Rough figures, taken from calculations and perturbed at random.

The approximate r2SCAN meta-GGA functional places the band offset shift (Ge − Si) for lead occupying Ge or Si lattice sites at the interface of germanium on (001)-oriented silicon (areal density 0.84 × 10¹⁴ cm⁻²) at 0.02 eV.
With exchange and correlation described by approximate HSE06 hybrid DFT, the binding energy for neutral defects (positive = bound) for a vacant Sr site complexed with a vacant O site (Vac_Sr–Vac_O) in tetragonal SrTiO₃ (I4/mcm, tetragonal) (remark: sensitive to the host's soft mode; the perfect host can distort, which the reference lacks; the host may rearrange around v_Sr(0)) is about 5.34 eV.
Using approximate HSE06 hybrid DFT, we find that the ε(1-/3-) − E_v for a vacant Hf site complexed with a F-on-O substitution (Vac_Hf–F_O) in zircon-type HfSiO₄ is 1.82 eV.
Evaluating the work of separation for tetragonal CdSnP₂ (101) covered by cubic AlSb (110) with approximate r²SCAN+rVV10 gives about 0.7 J/m².
Approximate HSE06 hybrid DFT ε(2+/1+) − E_v for a Sc-on-Hf substitution complexed with a N-on-O substitution (Sc_Hf–N_O) in HfO₂ (Pca2₁, orthorhombic): about 1.83 eV.
Going by approximate r2SCAN meta-GGA, the three-dimensional diffusion barrier (upper limit) for Hf migration by the vacancy mechanism in TiO2 (I41/amd, anatase, on Ti's site, paired with a vacancy of Ti, charge -4) (remark: The r2SCAN search in 216 sites also met a path whose top is at only about 2.3 eV) should be 2.7 eV.
With the approximate r²SCAN+rVV10 functional, the work of separation for hexagonal MoTe₂ (0001) covered by tetragonal Ca₄As₂O (001) works out to 0.8 J/m².
The predicted migration energy barrier along the [0 1 0] direction for interstitial P (Pᵢ) diffusion in θ-Al₂O₃ (singly negative) (remark: The lowest form's or the saddle's largest moves, in the smaller cell and then in HSE06, add up to over 0.8 Å, so HSE06's value is less sure), using approximate HSE06 hybrid DFT, is 0.9 eV.
This section concerns Li migration by the interstitial mechanism in TiO2 (I41/amd, anatase, charge +1), whose migration barrier for 3D percolation in approximate HSE06 hybrid DFT is 0.4 eV.
The approximate HSE06 hybrid DFT result for the highest solute-jump saddle-point energy E_sp of migration of the O_C–Vac_C pair in 3C-SiC (doubly positive) is about 2.40 eV.
With approximate r2SCAN meta-GGA, the impurity-vacancy binding energy (positive for attraction) for migration of the Pt_Rh–Vac_Rh pair in Rh is about 0.11 eV.
Our approximate HSE06 (VASP, unrelaxed) estimate of the change in n-type Schottky barrier height for the sulfur impurity occupying silicon site 6 in plane 4, surrounded by 4 Si, at an amorphous Ti₀.₅₀Si₀.₅₀ contact on silicon (wide sample 8) is -0.66 eV.
Checked the approximate r2SCAN meta-GGA valence band offset (In₀.₂₅Ga₀.₇₅N relative to GaN) for the In₀.₂₅Ga₀.₇₅N-on-GaN(0001) heterointerface and got 0.29 eV.
The approximate r2SCAN meta-GGA functional places the ε(1-/2-) − E_v for a vacant Sb site (Vac_Sb) in GaSb (remark: v_Sb(-1) can rearrange into a lower defect; v_Sb(-2) can rearrange into a lower defect; v_Sb can rearrange into a lower defect; at or just beyond a band edge in HSE06) at 0.75 eV.
In the approximate HSE06 + SOC description of Sn for Si in plane 3 (site 2, with 4 Si as neighbours) at a contact of amorphous Mo0.33Si0.67 on Si, sample 2, the segregation energy relative to the bulk is about -0.18 eV.
